{"formula": "Sr2PuThH4Cl16", "sg": "C2/m, monoclinic", "case": "point defect Ni_{H}", "xc": "ML-r2SCAN+rVV10 with HSE06 band edges", "remark": "further charges may be stable", "acceptor ionization energy (0/-) [eV]": 2.57}
{"formula": "Pnma Nb2C(100) on I4mm BaSrTi2O6(110) [perovskite (100)]", "xc": "ML-r2SCAN+rVV10", "remark": "this method failed a lab check", "work of separation per unit area [J m-2]": 3.08}
{"formula": "Tm2Hf3Sn3N6O6", "sg": "C2, monoclinic", "xc": "ML-r2SCAN", "electron effective mass m* [m0]": 0.37}
{"formula": "amorphous Se0.35Sb0.23In0.22Ag0.2", "xc": "ML-r2SCAN with HSE06's shift", "remark": "a learned potential made the glass; this method failed a lab check", "estimated Eg (Tauc) [eV]": 0.40}
{"formula": "amorphous In0.58Ga0.38Sn0.04Ox", "xc": "ML-r2SCAN+rVV10", "remark": "a learned potential made the glass", "energy of formation ΔEf [eV atom⁻¹]": -1.86}
{"formula": "Sr7HgTe7", "sg": "P4/nmm, tetragonal", "case": "point defect H_{i}", "xc": "ML-HSE06", "remark": "further charges may be stable", "transition level ε(+/0) measured from the VBM [eV]": 0.83}
{"formula": "AlN(0001)/PdTe2 interface", "xc": "ML-r2SCAN with HSE06 band edges", "remark": "this method failed a lab check", "Ec − EF at the interface [eV]": 1.88}
{"formula": "amorphous Sr56Si44 oxide", "xc": "ML-r2SCAN", "remark": "a learned potential made the glass", "per-atom formation energy [eV atom⁻¹]": -3.17}
{"formula": "CuHgSeBr", "sg": "Pmma", "case": "O on Br's site", "xc": "ML-r2SCAN+rVV10 with HSE06 band edges", "remark": "further charges may be stable", "acceptor ionization energy (0/-) [eV]": 0.57}
{"formula": "Eu2AgTaO6", "sg": "P21/m", "case": "(12-1) surface", "xc": "ML-r2SCAN", "surface energy γ [J m-2]": 0.94}
{"formula": "In(101)/ML PtTe2", "xc": "ML-r2SCAN+rVV10", "ideal work of separation (unrelaxed) [J m-2]": 0.57}
{"formula": "La3SrRhO6", "sg": "R-3c, rhombohedral", "xc": "ML-r2SCAN", "G-modulus [GPa]": 54}